{"compound": "AgSi2S2O6F6", "space_group": "I4/mmm", "method": "ML-r²SCAN+rVV10 and HSE06", "static dielectric constant": 4.53}
{"compound": "MgTeO4", "space_group": "P21/c", "method": "ML-DFT-HSE06", "mh* [m0]": 1.91}
{"compound": "Au5Pb", "space_group": "No. 191", "method": "ML-DFT-r2SCAN", "Drude plasma energy ħΩ_p [eV]": 5.91}
{"compound": "Hf5As4Te", "space_group": "No. 162", "method": "ML-DFT-r2SCAN", "ρ(300 K) [micro-ohm cm]": 45.2}
{"compound": "Lu3AlO6", "space_group": "No. 148", "system": "B in an interstitial position", "method": "an ML model of the study of a defect (r²SCAN, against HSE06's band edges, with one trapped carrier's self-interaction removed)", "remark": "further charges may be stable", "defect formation energy for a midgap Fermi level, minimized over the allowed atomic chemical potentials [eV]": 2.49}
{"compound": "CaTiGa", "space_group": "No. 69", "method": "ML-DFT-r2SCAN", "Drude plasma energy ħΩ_p [eV]": 2.02}
{"compound": "Ti3Pt3Ge2Mn", "space_group": "No. 189", "method": "ML-DFT-r2SCAN", "bulk modulus K [GPa]": 177}
{"compound": "double perovskite Ca2CoWO6", "method": "ML-r²SCAN+U", "bulk modulus K [GPa]": 157}
{"compound": "BaZnHf2O6", "space_group": "No. 44", "method": "ML-DFT-r2SCAN", "optical dielectric constant calculated with r2SCAN": 4.29}
{"compound": "glassy Si-B-Lu-O-N (cation ratio Si:B:Lu = 63:20:17, N/(N+O) = 0.22)", "method": "ML-r²SCAN+rVV10", "remark": "a learned potential made the glass", "tensile modulus [GPa]": 89}
{"compound": "monolayer ZrSe3 in contact with TiN (100)", "method": "ML-r²SCAN+rVV10 with HSE06 band edges", "remark": "this method failed a lab check", "Schottky barrier Φn [eV]": 0.34}
{"compound": "monolayer Bi2Te3 in contact with In (001)", "method": "ML-r²SCAN+rVV10 with HSE06 band edges", "remark": "this method failed a lab check", "Schottky barrier Φn [eV]": -0.75}
{"compound": "Li3AlTeH4", "space_group": "No. 62", "method": "an ML model of an optimally tuned hybrid with spin-orbit coupling", "estimated energy band gap [eV]": 5.05}
{"compound": "Na2PSe2S (201) surface", "space_group": "No. 12", "method": "ML-r²SCAN+rVV10", "IP [eV]": 5.21}
{"compound": "CdZn5Se3O3", "space_group": "No. 25", "system": "carriers: holes", "method": "ML-HSE06 with spin-orbit coupling where it matters, averaged at 300 K", "average hole effective mass (HSE06) [m0]": 0.72}
{"compound": "HfRhPt2", "space_group": "No. 123", "method": "ML-DFT-r2SCAN", "Drude plasma energy ħΩ_p [eV]": 4.59}
{"compound": "glassy Nb–P–Te (39 at.% Nb, 29 at.% P and 32 at.% Te)", "method": "ML-r²SCAN+rVV10", "remark": "a learned potential made the glass", "formation energy [eV per atom]": -0.41}
{"compound": "amorphous Ta50Y38Zr12 oxide", "method": "ML-DFT-r2SCAN", "remark": "a learned potential made the glass", "static dielectric constant": 19.9}
{"compound": "interface of InAs1−xPx (x = 0.375) with In0.25Al0.5Ga0.25Sb on a (001) ZnSe substrate", "method": "ML-HSE06 + SOC", "remark": "this method failed a lab check", "valence band offset Ev(InAs0.625P0.375) − Ev(In0.25Al0.5Ga0.25Sb) [eV]": -0.89}
{"compound": "La6Mg3Mn2NiO16", "space_group": "No. 14", "method": "ML-r²SCAN+U", "average electron effective mass [m0]": 5.8}
{"compound": "a-SiO2/(Sr,Sm)Ox/a-HfO2 (Sr:Sm = 75:25 in the interlayer)", "method": "ML-DFT-r2SCAN", "remark": "a learned potential made the glass; this method failed a lab check; the HfO2 is largely crystalline", "Vth change [V]": -1.026}
{"compound": "amorphous Mo82Ta18 oxide", "method": "ML-r²SCAN+rVV10", "remark": "a learned potential made the glass", "tensile modulus [GPa]": 46.6}
{"compound": "PdGe/SiGe (110) interface", "method": "ML-DFT-r2SCAN", "interface energy E_int [J/m^2]": 0.86}
{"compound": "ZrIr3/AlGaAs2 (001) interface", "method": "ML-r²SCAN with HSE06 band edges", "remark": "this method failed a lab check", "Schottky barrier Φn [eV]": 0.80}